Machine-learning estimates for materials that may not exist.

* samarium bismuth oxide (SmBi3O6) (Ia-3), neutral oxygen vacancy (VO), O-rich: ML-r²SCAN defect formation energy 3.45 eV
* sodium palladium sulfide (NaPd2S3) (P-3m1), neutral sulfur vacancy (VS), S-rich: ML-r2SCAN+rVV10 defect formation energy 2.02 eV
* UNCl (P4/nmm), neutral nitrogen vacancy (VN), N-rich: ML-r2SCAN+rVV10 defect formation energy 3.40 eV
* InSn2SbTe5 (P3m1), neutral Sn vacancy, Sn-rich: ML-r2SCAN+rVV10 defect formation energy 0.61 eV
* ScPdCd intermetallic (P-62m), neutral scandium vacancy (VSc), Sc-rich: ML-r²SCAN defect formation energy 2.64 eV
* barium gadolinium oxide (Ba2GdO4) (Pbam), neutral barium vacancy (VBa), Ba-rich: ML-r²SCAN defect formation energy 7.68 eV
* La5Si3 (I4/mcm), neutral Si vacancy, Si-rich: ML-r²SCAN defect formation energy 2.39 eV
* La4SiAs2Te (P2/m), neutral lanthanum vacancy (VLa), La-rich: ML-r2SCAN+rVV10 defect formation energy 5.67 eV